Values estimated by a neural network for real and hypothetical materials (not first-principles results).

| Formula | Space group | Functional | Predicted bandgap [eV] |
|---|---|---|---|
| Mg4Be3Zn2Te3Se6 | P21 | ML-HSE | 3.42 |
| Ca3SeO6 | #150 | ML-HSE | 4.57 |
| Cs2SrMg2Se4 | #12 | ML-HSE | 3.24 |
| Fe2Cr5IrO12 | #2 | ML-HSE | 2.01 |
| Cs2MnSe2 | #10 | ML-HSE | 2.92 |
| RbZnBrCl2 | #11 | ML-HSE | 5.38 |
| Rb3Ce2YS6 | #12 | ML-HSE | 3.01 |
| Ta2W2O11 | #166 | ML-DD-r2SCANH with spin-orbit coupling | 5.32 |